{"formula": "monolayer SnSe2 on WSi2(110)", "xc": "ML-r²SCAN+rVV10 with HSE06 band edges", "remark": "this method failed a lab check", "Schottky barrier Φn [eV]": 0.11}
{"formula": "C2 Hf4 N1 Zn1", "sg": "R3̄m", "xc": "ML-r²SCAN, quasi-harmonic to first order", "αV/3 at 300 K (r2SCAN) [ppm/°C]": 7.1}
{"formula": "Li2 Na1 P2 Y1", "sg": "P3̄m1", "xc": "ML-HSE06 with spin-orbit coupling where it matters, over all directions", "average electron effective mass [mₑ]": 0.47}
{"formula": "AlGa3Fe8Ge4", "sg": "P321", "case": "(0001) surface", "xc": "ML-r2SCAN", "surface energy per unit area [J/m2]": 1.34}
{"formula": "Al2 Hf3 N4 Y3", "sg": "P6₃/mmc", "xc": "ML-PBEsol", "shear modulus G [GPa]": 108}
{"formula": "Be1 Fe7 O8 S8 Si4", "sg": "P2₁", "xc": "ML-r²SCAN+U", "shear modulus G [GPa]": 25.5}
{"formula": "Ba2 Br1 Cd1 Cl3 Se1", "sg": "P1̄", "xc": "ML-r²SCAN+rVV10", "shear modulus G [GPa]": 14.4}
{"formula": "ordered Hg₀.₅Mg₀.₅Te", "sg": "P4̄m2", "case": "Hg_Mg + Mg_Hg antisite pair, charge: 0", "xc": "ML-r²SCAN+rVV10", "energy cost of swapping two nearby atoms [eV]": 0.00}
{"formula": "Au2 Ir1 Pd3", "sg": "P2/m", "xc": "ML-HSE06", "predicted band-gap energy [eV]": 0.00}
{"formula": "largely disordered HfSr on top of amorphous ZrO₂, with 2 interfacial O atoms per nm²", "xc": "ML-r2SCAN", "remark": "a learned potential made the glass", "unrelaxed work of separation [J/m2]": 4.22}
{"formula": "O", "sg": "R3̄", "case": "(404̄1) facet", "xc": "ML-r²SCAN+rVV10", "surface energy per unit area [J/m2]": 0.51}
{"formula": "La7 Pt13", "sg": "P6̄m2", "case": "(101̄3) facet", "xc": "ML-r2SCAN", "surface energy per unit area [J/m2]": 1.21}